Q: What does ML-r2SCAN meta-GGA give for a (110)-oriented Ca6In5Bi surface (space group No. 65)?
A: The work function is 3.2 eV.

Q: What does ML-r2SCAN meta-GGA give for a (0001)-oriented Fe3GaGe2 surface (space group No. 191)?
A: The work function is 5.0 eV.

Task: estimate the ML-r2SCAN meta-GGA result for a (110)-oriented Mg3Ru3In surface (space group No. 65).
Answer: work function 3.7 eV

Task: estimate the ML-r2SCAN meta-GGA result for a (10-11)-oriented Ag6ZrF12 surface (space group No. 148).
Answer: work function 6.4 eV

Task: estimate the ML-r2SCAN meta-GGA result for a (10-10)-oriented La2YTe3 surface (space group No. 189).
Answer: work function 3.2 eV

Q: What does ML-r2SCAN meta-GGA give for a (110)-oriented RuNi2Zn surface (space group No. 139)?
A: The work function is 4.6 eV.

Task: estimate the ML-r2SCAN meta-GGA result for the (100) surface of GdSb4Ga (space group F-43m).
Answer: work function 4.4 eV

Q: What does ML-r2SCAN meta-GGA give for a (201)-oriented Ta5Si8 surface (space group No. 140)?
A: The work function is 4.5 eV.

Q: What does ML-r2SCAN meta-GGA give for a (112)-oriented RuPd3 surface (space group No. 139)?
A: The work function is 5.1 eV.

Q: What does ML-DFT-LDA give for the (101) surface of Th4NiGe8 (space group I4mm)?
A: The work function is 4.2 eV.

Q: What does ML-r2SCAN meta-GGA give for a (110)-oriented Os2BeSi2 surface (space group No. 139)?
A: The work function is 5.0 eV.

Task: estimate the ML-r2SCAN meta-GGA result for a (111)-oriented Fe3Co4Si surface (space group No. 229).
Answer: work function 4.3 eV